{"formula": "Sc2Ba3SO9", "sg": "#186", "xc": "ML-r2SCAN meta-GGA", "Debye temperature of the mean phonon frequency [K]": 673}
{"formula": "Mo2AlBi3O12", "sg": "#15", "case": "absolute temperature 300 K", "xc": "ML-r2SCAN meta-GGA", "median lifetime (heat carriers) [ps]": 6}
{"formula": "titanium-sulfur glass (8 at.% Ti and 92 at.% S)", "xc": "ML-r2SCAN+rVV10", "remark": "a learned potential made the glass", "mean bond length [Å]": 2.14}
{"formula": "Ga5Sb4", "sg": "#87", "xc": "ML-r2SCAN meta-GGA", "interband ε2 (0.5 eV)": 50}
{"formula": "Mo(110) on WB(110) (α-MoB structure)", "xc": "ML-r2SCAN+rVV10", "remark": "this method failed a lab check", "work of adhesion (at most twice the metal's surface energy) [J/m²]": 4.9}
{"formula": "AcH2I", "sg": "P-3m1", "xc": "ML-r2SCAN with spin–orbit coupling", "valence spin splitting coefficient α [eV Å]": 0.000}
{"formula": "NaZr5MnTe8", "sg": "I4/m", "xc": "ML-r2SCAN+rVV10", "interband ε2 (0.5 eV)": 19}
{"formula": "Ga5Nb3Sb2O20", "sg": "#217", "xc": "ML-r2SCAN meta-GGA", "mean sound speed [km/s]": 4.1}
{"formula": "Pt5CuTi2", "sg": "#164", "xc": "ML-r2SCAN meta-GGA", "spin polarisation at Fermi level [%]": 29}
{"formula": "Fe2LiBr8", "sg": "#2", "xc": "ML-r2SCAN+U+rVV10", "Debye temperature of the mean phonon frequency [K]": 241}
{"formula": "NdBiTeO6", "sg": "P312", "xc": "ML-r2SCAN meta-GGA", "strongest infrared line's intensity [km/mol]": 2364}
{"formula": "GaRb3O3", "sg": "#12", "xc": "ML-r2SCAN shifted to the HSE06 gap", "Abbe number": 34}